README: all listed values are machine-learned estimates of what the stated method would give and should not be cited as calculations or measurements. Some random noise has been added.

Estimated defect binding energy (pair and separate parts all uncharged, positive means bound) for a defect pair in LaAlO3 (R-3c) with a single Na atom replacing La next to the Cd-on-Al substitution (ML-HSE06): 0.0 eV.
Q: What is the ML-HSE06 complex binding energy (sum of the two neutral formation energies minus that of the neutral pair) for the 1NN complex of the V_Si defect with a single Ga atom replacing Si in zircon, ZrSiO4? A: 0.4 eV.
We report the ML-HSE06 binding energy (drop in energy from two distant neutral defects to one neutral pair) for one Sb atom in place of a host In atom paired with a vacant Ga site at nearest-neighbour distance in In0.5Ga0.5As, with In and Ga in alternate (001) planes (the real alloy is mostly random) as 1.9 eV.
In the case of one Ti atom in place of a host In atom with the Pd interstitial as its nearest neighbour in InP, the binding energy (neutral pair relative to its separate neutral parts, positive if bound) from ML-HSE06 is 0.9 eV.
When the nearest-neighbour configuration of the Sr-on-Mo substitution and Cu at a site normally held by Mo in monolayer MoSe2 (remark: all defects neutral) is treated with ML-HSE06, the defect-pair binding energy is 1.3 eV.
For a complex of one Hf atom in an interstitial position and one Pt atom in an interstitial position at nearest-neighbour separation in bixbyite Sc2O3, ML-HSE06 gives the pair binding energy (neutral charge states, negative if unbound) as 2.6 eV.
Applied to zinc-blende GaSb containing one B atom in an interstitial position and N substituting for Sb as nearest neighbours, ML-HSE06 gives the binding energy (energy released when two neutral defects form a neutral pair) as 3.4 eV.
The short answer is that the ML-HSE06 pair binding strength (energy by which the neutral pair lies below its separate neutral constituents) for the H-on-O substitution immediately neighbouring one Mg atom in place of a host La atom in hexagonal La2O3 is 0.96 eV.
